Surrogate-model predictions

Rhenium substituting for hafnium neighboring scandium substituting for hafnium in monoclinic HfO₂ [No. 14] was studied in surrogate hybrid DFT (HSE06), where its binding energy of the complex (EF = Ev + Eg/2, positive if bound) equals 0.29 eV.
Within ML-hybrid DFT (HSE06), arsenic substituting for phosphorus neighboring tantalum substituting for indium in indium phosphide InP (remark: shallow levels aren't counted) is found to have a donor level (0/+) below Ec of 0.24 eV.
Hafnium substituting for indium neighboring an iron interstitial in indium gallium zinc oxide InGaZnO₄ [No. 10] (ordered alloy structure) was studied in surrogate hybrid DFT (HSE06), where its binding energy of the complex (Hf_In⁺ + Feᵢ³⁺ -> (Hf_In-Feᵢ)⁴⁺, positive if bound) equals -0.95 eV.
Within estimated hybrid DFT (HSE06), Bᵢ diffusion in monoclinic ZrO₂ [No. 14] (+1 charge state) is found to have a migration barrier of 1.29 eV.
Within ML-predicted hybrid DFT (HSE06), a native carbon interstitial neighboring a vanadium interstitial in 4H-SiC is found to have a binding energy of the complex (Cᵢ⁰ + vanadiumᵢ⁺ -> (Cᵢ-vanadiumᵢ)⁺, positive if bound) of 3.11 eV.
Aluminum substituting for silicon neighboring tellurium substituting for oxygen in α-quartz SiO₂ was studied in ML-hybrid DFT (HSE06) (remark: shallow levels aren't counted), where its donor level (0/+) below Ec equals 5.26 eV.
Within ML-estimated hybrid DFT (HSE06), a carbon interstitial neighboring a carbon interstitial in gallium nitride GaN is found to have a binding energy of the complex (n-type limit, EF = Ec, positive if bound) of 2.4 eV.
Within ML-hybrid DFT (HSE06), indium substituting for molybdenum neighboring selenium substituting for sulfur in molybdenite (MoS₂) [No. 194] is found to have a binding energy of the complex (In_Mo²⁻ + Se_S⁰ -> (In_Mo-Se_S)²⁻, positive if bound) of -0.04 eV.